These calculated values have been blurred a little, so none is exact

| compound | symmetry | case | theory | remark | result |
|---|---|---|---|---|---|
| InGaZnO4 | - | Ta(i)(+5), ordered crystalline | approximate r2SCAN | The r2SCAN search in the smaller supercell gave a path whose top lies 0.4 eV above this path's highest saddle in that same cell; In r2SCAN a form with the displaced host atom further from the guest, or the host further rearranged, lies up to 1.2 eV below the lowest compact form | long-range migration barrier (along [0 1 0]) 1.83 eV |
| Si | - | Si-site Sn with an adjacent Si vacancy in charge state -1, diamond-cubic, unpaired electrons: 1 | approximate HSE06 | - | migration barrier (in all three dimensions) 1.64 eV |
| corundum (Al2O3) | - | C on Al's site next to Hf on Al's site | approximate HSE06 | C_Al–Hf_Al(0) has rearranged away from the named sites | +2/0 level below the conduction band minimum 3.92 eV |
| rock-salt MgO | - | Ti substituting for Mg with the B-on-Mg substitution as its nearest neighbour | approximate HSE06 | B_Mg–Ti_Mg can rearrange into a lower defect | +1/0 level below the conduction band minimum 0.64 eV |
| HfZrO4 | Pc | W on the Hf site paired with Y in place of one Zr atom, an ordered alloy | approximate HSE06 | - | +1/0 level relative to the VBM 3.29 eV |
| HfO2 | Pca21 | Al_Hf-Ta_Hf pair | approximate HSE06 | - | binding energy of the complex formed via Al_Hf(-1) + Ta_Hf(+1) → Al_Hf–Ta_Hf(0) 0.29 eV |
| ZrSiO4 | I41/amd | one H atom in an interstitial position in the first coordination shell of the Al_Si substitutional defect | approximate HSE06 | - | binding energy of the 0 complex 0.78 eV |
| wurtzite GaN | P63mc | C on Ga's site next to a vacancy of N | approximate HSE06 | C_Ga–v_N can rearrange into a lower defect | binding energy for C_Ga(+1) + v_N(+1) → C_Ga–v_N(+2) 1.32 eV |
| diamond (C) | - | vacant carbon site beside substitutional nitrogen on the carbon sublattice | approximate HSE06 | - | -1/-2 thermodynamic level below the CBM 0.39 eV |
| zinc-blende GaAs | - | Be_Ga-Cu_Ga pair | approximate HSE06 | - | binding energy (positive if they attract) (Be_Ga(-1) + Cu_Ga(0) → Be_Ga–Cu_Ga(-1)) 0.02 eV |
| bixbyite Y2O3 | - | H interstitial with charge -1 | approximate r2SCAN | The lowest form's or the saddle's largest moves, in the smaller cell and then in HSE06, add up to over 0.8 Å, so HSE06's value is less sure | migration energy (in all three dimensions) 1.5 eV |
| 3C-SiC | - | diffusing B interstitials [+1] | approximate r2SCAN | The lowest form's or the saddle's largest moves, in the smaller cell and then in HSE06, add up to over 0.8 Å, so HSE06's value is less sure | rate-limiting migration barrier (in all three dimensions) 1.14 eV |
| hexagonal La2O3 | - | first-neighbour pair formed by Al at a site normally held by La and the H interstitial | approximate HSE06 | - | binding energy (positive if they attract) (Al_La(0) + H_i(-1) → Al_La–H_i(-1)) 0.15 eV |
| cubic CdTe | - | single Ga atom replacing Cd next to substitutional As on the Te site | approximate HSE06 | - | neutral-state association energy 2.02 eV |
| zinc-blende InP | F-43m | P atom occupying an In site | approximate HSE06 | - | position of the +2/+1 level above the VBM 0.99 eV |
| SnO2 | - | F_O bound to a nearest-neighbour O vacancy, q = +3, rutile | approximate HSE06 | The guest and the vacancy have formal charges of one sign, so they may repel, and be kept together only by the definition | rate-limiting migration barrier (in all three dimensions) 1.58 eV |
| zincite (ZnO) | - | nearest-neighbor pair of a vacant O site and Ga substituting for Zn | approximate HSE06 | - | pair binding energy (Ga_Zn(+1) + v_O(0) → Ga_Zn–v_O(+1)) -0.73 eV |
| α-quartz SiO2 | - | N at a site normally held by O next to C occupying one Si site | approximate HSE06 | the host may rearrange around C_Si–N_O(+1) | +1/0 thermodynamic level below the CBM 5.51 eV |
| β-Ga2O3 | - | substitutional Mo on the Ga sublattice | approximate HSE06 | - | transition level below conduction band (+1/0) 1.13 eV |
| AlAs | F-43m | Be on Al moving with a neighbouring V_Al [-4], zinc-blende | approximate r2SCAN | The guest and the vacancy have formal charges of one sign, so they may repel, and be kept together only by the definition | diffusion barrier (in all three dimensions) 1.84 eV |
| rutile TiO2 | - | P interstitial, q = +5 | approximate HSE06 | In r2SCAN a form with the displaced host atom further from the guest, or the host further rearranged, lies up to 0.5 eV below the lowest compact form | activation energy for migration (along [0 0 1]) 0.81 eV |
| bulk hexagonal BN | - | Al_i carrying total charge +1 | approximate r2SCAN | - | long-range migration barrier (within the (0 0 1) plane) 0.78 eV |
| sinoite (Si2N2O) | - | nearest-neighbor pair of interstitial H and Al on the Si site | approximate HSE06 | - | ε(0/-2) above the valence band maximum 5.09 eV |
| germanium | - | complex of a germanium vacancy and a H_i interstitial | approximate HSE06 | - | association energy for v_Ge(-2) + H_i(+1) → v_Ge–H_i(-1) 2.09 eV |
| 2H-WSe2 | P63/mmc | O-on-Se substitution next to Nb occupying one W site | approximate HSE06 | - | pair binding energy for a Fermi level at mid-gap -0.08 eV |
| zinc-blende BAs | - | one Si atom in place of a host As atom next to the B monovacancy | approximate HSE06 | - | binding energy of the complex formed via Si_As(-1) + v_B(0) + h⁺ → Si_As–v_B(0) 0.98 eV |
| wurtzite AlN | P63mc | N_i interstitial | approximate HSE06 | - | position of the 0/-1 level above the VBM 2.81 eV |
| TaN | - | Cu_Ta with a neighbouring V_Ta, WC-type | approximate r2SCAN | 2 of the search's elastic bands or relaxations gave no result, which could hide a lower path | migration barrier (within the (0 0 1) plane) 2.81 eV |
| cubic Sc2O3 | - | Mg at a Sc site paired with a missing Sc atom | approximate HSE06 | - | binding energy for all-neutral constituents 1.31 eV |
| zinc-blende GaSb | F-43m | Sb vacancy beside Si on the Sb site | approximate HSE06 | Si_Sb–v_Sb can rearrange into a lower defect; v_Sb can rearrange into a lower defect | neutral-state association energy 0.66 eV |
| zinc-blende ZnSe | - | -1 state of interstitially diffusing F | approximate r2SCAN | - | activation energy for migration (in all three dimensions) 1.3 eV |
| hexagonal GeO2 | - | nearest-neighbor pair of yttrium substituting for germanium and silicon in place of one germanium atom | approximate HSE06 | Si_Ge–Y_Ge can rearrange into a lower defect; Y_Ge can rearrange into a lower defect | binding energy (positive if they attract) (Si_Ge(0) + Y_Ge(-1) → Si_Ge–Y_Ge(-1)) 0.06 eV |